Estimates for ideal, clean interfaces

Compound; Functional; Remark; Work of separation [J/m²]
Al(111)/LaNbO4(010); surrogate r²SCAN+rVV10; this method failed a lab check: work of separation; 0.81